Estimated by a model fitted to DFT

| formula | symmetry | system | theory | remark | result |
|---|---|---|---|---|---|
| rhombohedral lanthanum aluminate | R-3c, no. 167 | (Mn_La + Si_O) complex | surrogate HSE | shallow levels aren't counted | (-2/-3) defect level above the top of the valence band 4.09 eV |
| monoclinic HfO2 | P21/c | Be on Hf's site next to interstitial H | ML-HSE | shallow levels aren't counted | (+1/-1) defect level below the bottom of the conduction band 4.57 eV |
| cubic indium oxide | - | (Se_O + Cl_i) complex | surrogate HSE | shallow levels aren't counted | (+5/+3) defect level above the top of the valence band 0.41 eV |
| beta-Si3N4 | P63/m | C on Si's site next to Re on Si's site | ML-HSE | shallow levels aren't counted | (-2/-3) defect level above the top of the valence band 4.78 eV |
| wurtzite BeO | P63mc | Mg on Be's site next to interstitial vanadium (V, which isn't a vacancy) | ML-estimated HSE | - | pair binding energy (positive means attraction) for (Mg_Be-vanadium_i)^{0} from Mg_Be^{0} + vanadium_i^{0} 0.84 eV |
| w-aluminum nitride | - | (Mn_Al + Ti_Al) complex | surrogate HSE | shallow levels aren't counted | (+1/0) defect level above the top of the valence band 1.69 eV |
| ZnTe | F-43m | B on Zn's site next to Fe on Zn's site | ML-predicted HSE | - | pair binding energy (positive means attraction) for (B_Zn-Fe_Zn)^{-1} from B_Zn^{-1} + Fe_Zn^{0} 0.16 eV |
| monoclinic ordered Hf0.5Zr0.5O2 | Pc, no. 7 | (Al_Hf + Te_O) complex, chemically ordered alloy | estimated HSE | - | pair binding energy (positive means attraction) for Fermi level at the host's own trapped hole's level 3.32 eV |
| α-quartz germanium dioxide | - | (Mg_Ge + W_Ge) complex | ML-estimated HSE | shallow levels aren't counted | (+1/0) defect level below the bottom of the conduction band 3.85 eV |
| zincblende aluminum arsenide | F-43m, no. 216 | (Cl_As + Cl_As) complex | ML-estimated HSE | shallow levels aren't counted | (+2/+1) defect level below the bottom of the conduction band 0.66 eV |
| cubic boron nitride | F-43m, no. 216 | (Mg_B + Se_N) complex | estimated HSE | - | pair binding energy (positive means attraction) for Fermi level at the conduction band minimum 0.69 eV |
| ceria (CeO2) | Fm-3m, no. 225 | (Ca_Ce + Ca_Ce) complex | ML-predicted HSE | - | pair binding energy (positive means attraction) for (Ca_Ce-Ca_Ce)^{-4} from Ca_Ce^{-2} + Ca_Ce^{-2} -0.3 eV |
| monoclinic gallium oxide | - | (C_O + N_i) complex | estimated HSE | - | pair binding energy (positive means attraction) for (C_O-N_i)^{0} from C_O^{0} + N_i^{0} 1.67 eV |
| alpha-gallium nitride | - | (P_N + Co_i) complex | ML-estimated HSE | - | pair binding energy (positive means attraction) for Fermi level at the valence band maximum 0.34 eV |
| anatase TiO2 | I41/amd | Ta on Ti's site next to interstitial Cr | estimated HSE | - | pair binding energy (positive means attraction) for neutral pair from neutral constituents 0.06 eV |
| zincblende gallium arsenide | - | (O_As + Se_As) complex | ML-estimated HSE | - | pair binding energy (positive means attraction) for Fermi level at the valence band maximum -0.15 eV |